Properties predicted by machine learning for known or invented materials (not calculations).

We ran ML-r2SCAN+rVV10 shifted to the HSE06 gap on AgAlSiSe4 (space group I-4) and found that its predicted absorption onset relative to the band gap is 0.202 eV. When K(H2)(SH) (space group Pmc21, No. 26) is calculated with ML-r2SCAN+rVV10 shifted to the HSE06 gap, the predicted absorption onset relative to the band gap is 0.136 eV. We ran ML-r2SCAN shifted to the HSE06 gap on Sr3MgCu8Ge4O16 (space group C2/m, No. 12) and found that its predicted absorption onset relative to the band gap is 0.500 eV. We ran ML-r2SCAN+U shifted to the HSE06 gap on calcium cobalt oxide (Ca4CoO6) (space group R-3c, No. 167) and found that its predicted absorption onset relative to the band gap is 0.132 eV. We ran ML-r2SCAN shifted to the HSE06 gap on HfMgScSi3N7 (space group I4, No. 79) and found that its predicted absorption onset relative to the band gap is 0.674 eV. When Nd6Si4Se17 (space group P-1, No. 2) is calculated with ML-r2SCAN shifted to the HSE06 gap (remark: 4f levels left out), the predicted absorption onset relative to the band gap is 0.224 eV. We ran ML-r2SCAN+rVV10 shifted to the HSE06 gap on Cs4ZrO4 (space group P-1) and found that its predicted absorption onset relative to the band gap is 0.565 eV. We ran ML-r2SCAN shifted to the HSE06 gap on TlCrGeSeS3 (space group R-3, No. 148) and found that its predicted absorption onset relative to the band gap is 0.311 eV. We ran ML-r2SCAN shifted to the HSE06 gap on SrZr3O4F6 (space group Fm-3m) and found that its predicted absorption onset relative to the band gap is 0.202 eV. We ran ML-r2SCAN+U shifted to the HSE06 gap on ordered Mg0.5Cd0.5Ga2O4 (space group F-43m, No. 216) and found that its predicted absorption onset relative to the band gap is 0.279 eV. We ran ML-r2SCAN+U shifted to the HSE06 gap on Cr2AsSe2O8 (space group Pbcn, No. 60) and found that its predicted absorption onset relative to the band gap is 0.230 eV. When Ni(SO4)2 (space group C2/m) is calculated with ML-r2SCAN+U+rVV10 shifted to the HSE06 gap, the predicted absorption onset relative to the band gap is 0.125 eV. When SV2O8 (space group Pnma, No. 62) is calculated with ML-r2SCAN shifted to the HSE06 gap, the predicted absorption onset relative to the band gap is 0.150 eV. We ran ML-r2SCAN+U shifted to the HSE06 gap on Ba5SrFe4O12 (space group Cmmm) and found that its predicted absorption onset relative to the band gap is 0.214 eV. When Ca7TaGe2N9 (space group P21/m) is calculated with ML-r2SCAN shifted to the HSE06 gap, the predicted absorption onset relative to the band gap is 0.319 eV. We ran ML-r2SCAN+rVV10 shifted to the HSE06 gap on C32H30N2O8 (space group P1, No. 1) and found that its predicted absorption onset relative to the band gap is 0.048 eV.